Surrogate-model predictions (not first-principles results):

According to ML-DFT-r2SCAN, Sc3Zn2In4 (No. 12) has a predicted band-gap energy of 0.00 eV. According to ML-DFT-r2SCAN, LaEuSc2Zn4 (No. 99) has a predicted band-gap energy of 0.00 eV. At the ML-vdW-DF3-opt2 level, NaSnSe3 (No. 162) shows a predicted band-gap energy of 0.52 eV. According to ML-r²SCAN+rVV10, Sr4Te3Se (No. 13) has a predicted band-gap energy of 2.15 eV. According to ML-r²SCAN+rVV10, CuPtInS4 (No. 139) has a predicted band-gap energy of 0.48 eV. According to ML-LAK, EuMg2Sb2 (No. 164) has a predicted band-gap energy of 0.33 eV. At the ML-r²SCAN+U level, LaCoF5 (P21/c) shows a predicted band-gap energy of 3.99 eV. According to ML-DFT-r2SCAN, La3Ir2Ga3 (No. 63) has a predicted band-gap energy of 0.00 eV. At the ML-r²SCAN+rVV10 level, Fr2La7Al21Te43 (No. 10) shows a predicted band-gap energy of 1.30 eV. At the ML-r²SCAN+U level, Nb2ScO5 (No. 4) shows a predicted band-gap energy of 0.58 eV. At the ML-DFT-r2SCAN level, Y12Mg4Sc3Pd6Pt9 (R3) shows a predicted band-gap energy of 0.00 eV. According to ML-SCAN, HfZrI8 (No. 5) has a predicted band-gap energy of 2.05 eV. According to ML-DFT-r2SCAN, Ca2HfSiO6 (P21/c) has a predicted band-gap energy of 5.36 eV. According to ML-DFT-r2SCAN, HfBi5AsS9 (No. 160) has a predicted band-gap energy of 0.97 eV. At the ML-DFT-r2SCAN level, Fe2TeGe (No. 166) shows a predicted band-gap energy of 0.00 eV. At the ML-DFT-r2SCAN level, ThSrPN (No. 129) shows a predicted band-gap energy of 0.75 eV.